Estimates for ideal, clean interfaces

MgAu(110) [Pm-3m] grown on Ta2C(01-11) [P-3m1]
functional: ML-estimated r²SCAN+rVV10
interfacial work of separation: 2.37 J m-2

Ba3P4(010) [Fdd2] grown on CaSnF6(01-12) [R-3]
functional: ML-estimated r²SCAN+rVV10
interfacial work of separation: 0.85 J m-2

Ti8C5(01-12) [R-3m] grown on TiC(100) [Fm-3m]
functional: ML-estimated r²SCAN+rVV10
interfacial work of separation: 4.48 J m-2

Ni(111) on Ti-ended Ti2AlC(0001) (211 MAX structure)
functional: ML-estimated r²SCAN+rVV10
remark: this method has passed no lab check, and failed one on pairs that react
interfacial work of separation: 5.27 J m-2

I4/mmm TiAl3(112) on F-43m AlP(110)
functional: ML-estimated r²SCAN+rVV10
remark: this method failed a lab check: work of separation
interfacial work of separation: 1.66 J m-2

Ru2Si(001) [Pnma] grown on WC(10-10) [P-6m2]
functional: ML-estimated r²SCAN+rVV10
interfacial work of separation: 4.42 J m-2

Sr2Nb2O7(010) [Cmc21] grown on Rb2Se(110) [Fm-3m]
functional: ML-estimated r²SCAN+rVV10
interfacial work of separation: 0.72 J m-2

R32 Ni3S2(10-11) on Pm-3m KMgH3(110)
functional: ML-estimated r²SCAN+rVV10
remark: this method failed a lab check: work of separation
interfacial work of separation: 1.11 J m-2

CaZnF4(001) [I41/a] grown on Ba3SiO5(001) [I4/mcm]
functional: ML-estimated r²SCAN+rVV10
interfacial work of separation: 0.95 J m-2

Pm-3m TiRe(110) on Pm-3m Ba3SnO(110)
functional: ML-estimated r²SCAN+rVV10
interfacial work of separation: 1.64 J m-2

Cd(0001) on Hf-ended SrHfO3(010) (orthorhombic perovskite structure)
functional: ML-estimated r²SCAN+rVV10
remark: this method failed a lab check: a work of adhesion's change between two substrates
interfacial work of separation: 0.68 J m-2

NbAs(001) [I41md] grown on Ti2AlC(0001) [P63/mmc]
functional: ML-estimated r²SCAN+rVV10
interfacial work of separation: 4.25 J m-2